# Values estimated by a neural network

We ran an ML model of the study of a defect (r2SCAN+rVV10, against HSE06's band edges) on a Ni atom occupying a Cu lattice site in V2ZnCu4O8 (P-4, no. 81) (remark: further charges may be stable) and found that its E_form (mid-gap Fermi level, growth conditions favoring the defect) is 0.9 eV. We ran ML-r2SCAN with HSE06 band edges on a Ho atom occupying a Ti lattice site in TiO2 (P4_2/mnm, no. 136) (in the growth that favours it most) (remark: further charges may be stable) and found that its formation energy ΔE_f with the Fermi level at the center of the bandgap is 1.4 eV. When a Ca vacancy in In4Sc6Zr3Ca3N16 (I222, no. 23) (in the growth that favours it most) is calculated with ML-r2SCAN with HSE06 band edges (remark: further charges may be stable), the formation energy ΔE_f with the Fermi level at the center of the bandgap is 2.3 eV. When a H interstitial defect in Mo2CaTeO9 (P2_1, no. 4) (in the growth that favours it most) is calculated with ML-r2SCAN with HSE06 band edges (remark: further charges may be stable), the formation energy ΔE_f with the Fermi level at the center of the bandgap is 0.0 eV. When Zr on C's site in C24H36CoN2O8 (P1) (in the growth that favours it most) is calculated with ML-r2SCAN with HSE06 band edges (remark: further charges may be stable), the formation energy ΔE_f with the Fermi level at the center of the bandgap is 4.8 eV. When a Sc atom occupying a Ca lattice site in grossite Al4CaO7 (in the growth that favours it most) is calculated with ML-r2SCAN with HSE06 band edges (remark: further charges may be stable), the formation energy ΔE_f with the Fermi level at the center of the bandgap is -0.6 eV. When a F atom occupying an O lattice site in Ga4Ca3BaO9 (F-43m, no. 216) (in the growth that favours it most) is calculated with ML-r2SCAN with HSE06 band edges (remark: further charges may be stable), the formation energy ΔE_f with the Fermi level at the center of the bandgap is 0.7 eV. We ran ML-r2SCAN with HSE06 band edges on Se vacancy in BaSrZn2O2Se2 (P3m1) (in the growth that favours it most) (remark: further charges may be stable) and found that its formation energy ΔE_f with the Fermi level at the center of the bandgap is 1.5 eV.